1. Ca1 F9 Mn3 (Cc): ML-DFT (r2SCAN) ΔE to next VB (same spin) 0.025 eV
2. H8 K3 Mo1 (I4̄2m): ML-DFT (r2SCAN) ΔE to next VB (same spin) 1.806 eV
3. Br4 Co1 K1 Tl1 (P3̄m1): ML-r2SCAN+U+rVV10 ΔE to next VB (same spin) 0.027 eV
4. Co2 Li1 O15 P5 (Pc): ML-r2SCAN+U+rVV10 ΔE to next VB (same spin) 0.004 eV
5. ordered LaGd₃Mo₁.₅W₀.₅O₁₀ (P4/m): ML-DFT (r2SCAN) ΔE to next VB (same spin) 0.008 eV
6. Cu4 F16 Na1 Ru2 Tl1 (P1̄): ML-DFT (r2SCAN) ΔE to next VB (same spin) 0.081 eV
7. Zn2Cu3Ni4F18 (Pmc21): ML-r2SCAN+U ΔE to next VB (same spin) 0.003 eV
8. Cr1 F12 O4 S2 Sb2 (P1̄): ML-r2SCAN+U+rVV10 ΔE to next VB (same spin) 0.155 eV
9. Cr1 La1 O6 Sr3 (R3̄c): ML-r2SCAN+U ΔE to next VB (same spin) 0.003 eV
10. Ce1 Fr1 Mg1 S3 (Cmcm): ML-r2SCAN+rVV10 ΔE to next VB (same spin) 0.002 eV
11. Fr2RuI6 (Fm-3m): ML-r2SCAN+rVV10 ΔE to next VB (same spin) 0.149 eV
12. CsLuCr2O8 (P-3m1): ML-DFT (r2SCAN) ΔE to next VB (same spin) 0.010 eV
13. Cu3Fe8AlO16 (P-4m2): ML-DFT (r2SCAN) ΔE to next VB (same spin) 0.004 eV
14. Bi1 Co1 O5 P1 (P1̄): ML-r2SCAN+U ΔE to next VB (same spin) 0.012 eV
15. Cr2 Mn3 O24 P6 Si1 (P1): ML-r2SCAN+U ΔE to next VB (same spin) 0.186 eV
16. Rb2RuBr2Cl4 (I4/mmm): ML-r2SCAN+rVV10 ΔE to next VB (same spin) 0.492 eV
17. Mo2O(SO4) (C2/m): ML-DFT (r2SCAN) ΔE to next VB (same spin) 0.159 eV
18. F1 Mg1 Mn5 O7 (R3̄): ML-r2SCAN+U ΔE to next VB (same spin) 0.002 eV
19. Fr2KEuCl6 (R-3m): ML-r2SCAN+rVV10 ΔE to next VB (same spin) 0.003 eV
20. Be1 Cu2 O7 Sr1 Tl1 Y1 (Pm): ML-DFT (r2SCAN) ΔE to next VB (same spin) 0.032 eV
21. Ca2 Fe4 Mn1 O18 W4 Zn1 (C2): ML-r2SCAN+U ΔE to next VB (same spin) 0.013 eV
22. Rb2MgBeCr2Se6 (Cmcm): ML-DFT (r2SCAN) ΔE to next VB (same spin) 0.005 eV
23. LiVSe2 (P21/c): ML-r2SCAN+rVV10 ΔE to next VB (same spin) 0.022 eV
24. Mg2 O6 Ta1 V1 (R3): ML-r2SCAN+U ΔE to next VB (same spin) 0.011 eV
25. Sr2CuCl6 (P-1): ML-DFT (r2SCAN) ΔE to next VB (same spin) 0.193 eV
26. Co1 Cu1 H20 N4 Se12 Te14 (P1̄): ML-r2SCAN+rVV10 ΔE to next VB (same spin) 0.068 eV
27. Ba3DyCrO6 (R-3c): ML-r2SCAN+U ΔE to next VB (same spin) 0.001 eV
28. NaCu4(AsO4)3 (C2/c): ML-DFT (r2SCAN) ΔE to next VB (same spin) 0.004 eV
29. Ca1 Fe2 Se4 (I4/m): ML-DFT (r2SCAN) ΔE to next VB (same spin) 0.122 eV
30. LiPuSi3Pb2S12 (Pnnm): ML-r2SCAN+rVV10 ΔE to next VB (same spin) 0.002 eV
31. NaCa3MnMo3O16 (P42nm): ML-r2SCAN+rVV10 ΔE to next VB (same spin) 0.006 eV